Neural-network predictions for real and hypothetical materials (not first-principles results)

When Tl2AgICl6 [C2/m] is calculated with ML-HSE06, the estimated Eg is 1.5 eV.
When LiAtIn₂S₄ [I4̄, tetragonal] is calculated with ML-r2SCAN, the r2SCAN high-frequency relative permittivity is 5.8.